Properties predicted by machine learning (not simulated directly):

We ran ML-r2SCAN on amorphous In49Mg24As22Sn5 oxide (remark: a learned potential made the glass) and found that its static relative permittivity is 13.2.
We ran ML-r2SCAN on Ge<sub>0.66</sub>W<sub>0.34</sub>O<sub>1.588</sub>N<sub>0.501</sub> glass (remark: a learned potential made the glass) and found that its static relative permittivity is 9.0.
We ran ML-r2SCAN on (SnO<sub>2</sub>)<sub>0.74</sub>(ZrO<sub>2</sub>)<sub>0.16</sub>(ZnO)<sub>0.1</sub> glass (remark: a learned potential made the glass) and found that its static relative permittivity is 15.7.
When amorphous Ge47Y32Zr21 oxide is calculated with ML-r2SCAN (remark: a learned potential made the glass), the static relative permittivity is 14.0.
We ran ML-r2SCAN on Hf<sub>0.65</sub>Ti<sub>0.35</sub>O<sub>1.556</sub>N<sub>0.296</sub> glass (remark: a learned potential made the glass) and found that its static relative permittivity is 24.2.
When (Nb<sub>2</sub>O<sub>5</sub>)<sub>0.97</sub>(Ta<sub>2</sub>O<sub>5</sub>)<sub>0.03</sub> glass is calculated with ML-r2SCAN (remark: a learned potential made the glass), the static relative permittivity is 24.7.
We ran ML-r2SCAN on amorphous Si21Te50S29 (remark: a learned potential made the glass) and found that its static relative permittivity is 12.8.
When (In<sub>2</sub>O<sub>3</sub>)<sub>0.402</sub>(Ga<sub>2</sub>O<sub>3</sub>)<sub>0.173</sub>(SiO<sub>2</sub>)<sub>0.236</sub>(SnO<sub>2</sub>)<sub>0.189</sub> glass is calculated with ML-r2SCAN (remark: a learned potential made the glass), the static relative permittivity is 13.0.